Surrogate-model predictions

Ce(111) on V-ended V3Si(111) (A15 structure)
functional: ML-estimated r2SCAN+rVV10
remark: this method has passed no lab check, and failed one on pairs that react
ideal work of separation (W_sep): 3.19 J m⁻²

Ta (110) [Im3̄m] on top of AlInP₂ (112) [P4̄m2] [zincblende (110)]
functional: ML-estimated r2SCAN+rVV10
remark: this method failed a lab check: work of separation
separation work: 2.79 J m⁻²

Nb₃Al₂C (110) [P4₁32] on top of TiS₃ (001) [P2₁/m]
functional: ML-estimated r2SCAN+rVV10
remark: this method failed a lab check: work of separation
separation work: 2.54 J m⁻²

Cu₆Sn₅ (110) [C2/c] on top of ErSb (100) [Fm3̄m]
functional: ML-estimated r2SCAN+rVV10
separation work: 1.26 J m⁻²

Ir (100) [Fm3̄m] on top of MgPd (110) [Pm3̄m]
functional: ML-estimated r2SCAN+rVV10
separation work: 4.02 J m⁻²

Ni₃Sn₄ (100) [C2/m] on top of Na₃AgO₂ (110) [Ibam]
functional: ML-estimated r2SCAN+rVV10
remark: this method failed a lab check: work of separation
separation work: 1.21 J m⁻²

Pnma LaRhO3(001) on F-43m AlP(110)
functional: ML-estimated r2SCAN+rVV10
separation work: 2.62 J m⁻²

MoP (101̄0) [P6̄m2] on top of TaN (100) [Fm3̄m]
functional: ML-estimated r2SCAN+rVV10
separation work: 3.71 J m⁻²

TiGa₃ (101) [I4/mmm] on top of PbTi₃O₇ (001) [P2₁/m]
functional: ML-estimated r2SCAN+rVV10
remark: this method failed a lab check: work of separation
separation work: 1.27 J m⁻²

V₂C (010) [Pbcn] on top of CuGaS₂ (101) [I4̄2d]
functional: ML-estimated r2SCAN+rVV10
remark: this method failed a lab check: work of separation
separation work: 2.63 J m⁻²

ZrMo₂ (111) [Fd3̄m] on top of TaRu (110) [P4/mmm]
functional: ML-estimated r2SCAN+rVV10
separation work: 5.47 J m⁻²

Fd-3m Ti2C(111) on P63mc GaN(10-10)
functional: ML-estimated r2SCAN+rVV10
remark: this method failed a lab check: work of separation
separation work: 4.08 J m⁻²